Crystal & Space group & Theory & Result \\
\hline
hexagonal BaMgAl4 & P6/mmm, #191 & ML-r2SCAN & plasma frequency 5.2 eV \\
tetragonal Ti3Mo2N6 & I4/mmm, #139 & ML-r2SCAN & plasma frequency 4.4 eV \\
Na2Be3GeOs3 & P4mm & ML-r2SCAN & plasma frequency 3.4 eV \\
orthorhombic Y2AgBi2 & Cmcm, #63 & ML-r2SCAN & plasma frequency 3.3 eV \\
monoclinic La3N4Ga2 & C2/m, #12 & ML-r2SCAN & plasma frequency 2.6 eV \\
tetragonal Na3ZrAs & P4/nmm, #129 & ML-r2SCAN & r2SCAN plasma frequency 3.3 eV \\
hexagonal BaAu4Zn6 & P-6m2, #187 & ML-r2SCAN & plasma frequency 5.2 eV \\
tetragonal Hf4NbZn5 & I4/m, #87 & ML-r2SCAN & plasma frequency 2.4 eV \\
trigonal MgAg3Ga7 & P3m1, #156 & ML-r2SCAN & plasma frequency 6.2 eV \\
Ni5Rh6Si & Immm & ML-r2SCAN & plasma frequency 4.1 eV \\
orthorhombic ZnPdRh2O6 & Cmmm, #65 & ML-r2SCAN & plasma frequency 2.0 eV \\
Ca3AgAu2 & Cmmm & ML-r2SCAN & plasma frequency 6.1 eV \\
cubic Zr4W4Re5 & F-43m, #216 & ML-r2SCAN & plasma frequency 2.8 eV \\
MgGaSi & P63/mmc & ML-r2SCAN & r2SCAN plasma frequency 6.4 eV \\
tetragonal ZnZr2MnIn & P4/mmm, #123 & ML-r2SCAN & plasma frequency 2.8 eV \\
tetragonal CaSc3Pd4 & P4/mmm, #123 & ML-r2SCAN & plasma frequency 5.6 eV \\
CaCu2Al4 & I4/mmm & ML-r2SCAN & plasma frequency 5.1 eV \\
rhombohedral RhCoPt2 & R3m, #160 & ML-r2SCAN & plasma frequency 6.7 eV \\
tetragonal MgCu2GeP & I4mm, #107 & ML-r2SCAN & plasma frequency 5.0 eV \\
tetragonal Pd6AlBi & P4/mmm, #123 & ML-r2SCAN & plasma frequency 2.5 eV \\
cubic V6CoGe & Pm-3, #200 & ML-r2SCAN & plasma frequency 2.7 eV \\
monoclinic Ca2Mg3Cu2Ga & Cm, #8 & ML-r2SCAN & plasma frequency 4.2 eV \\
trigonal LuPt4B4 & P3m1, #156 & ML-r2SCAN & plasma frequency 3.7 eV \\
orthorhombic RuU2Pt2 & Immm, #71 & ML-r2SCAN & plasma frequency 2.5 eV \\